Formula & Symmetry & Functional & Elastic modulus c13 [GPa] \\
\hline
La4Cu3HgSb4O4 & P4/mmm & ML-r2SCAN & 45 \\
Cr2 Gd1 Si2 & I4/mmm & ML-r2SCAN & 60 \\